Crystal & Space group & Theory & Remark & Predicted bandgap energy [eV] \\
\hline
rhombohedral Li$_{2}$RuNbO$_{6}$ (lithium ruthenium niobium oxide) & No. 146 & ML-HSE06 hybrid DFT & - & 2.33 \\
orthorhombic Sr$_{2}$ScGaO$_{5}$ (strontium scandium gallium oxide) & No. 36 & ML-HSE06 hybrid DFT & - & 5.00 \\
KGaAlPTe2 & P2221 & ML-HSE06+D3 & - & 1.67 \\
tetragonal Rb$_{2}$YbNb$_{2}$O$_{7}$ (rubidium ytterbium niobium oxide) & No. 139 & ML-HSE06 hybrid DFT & - & 0.03 \\
Sr2MnFe4H12C6O20 & C2/c & ML-HSE06 hybrid DFT & - & 2.94 \\
tetragonal BiSbO & No. 139 & ML-HSE06 hybrid DFT & - & 0.00 \\
monoclinic Rb$_{6}$HoScMo$_{2}$As$_{2}$O$_{9}$ & No. 11 & ML-HSE06 hybrid DFT & 4f levels left out & 1.68 \\
Rb3TaO4 & P2/c & ML-HSE06 hybrid DFT & - & 5.01 \\
Ta5Se8 & P312 & ML-HSE06 hybrid DFT & - & 0.00 \\
K3AuSe13 & P1 & ML-HSE06 hybrid DFT & - & 1.54 \\
monoclinic Ti$_{4}$Mo$_{12}$C$_{6}$S$_{15}$ & No. 12 & ML-HSE06 hybrid DFT & - & 0.00 \\
tetragonal AgCuZnAlS$_{4}$ & No. 82 & ML-HSE06 hybrid DFT & - & 0.00 \\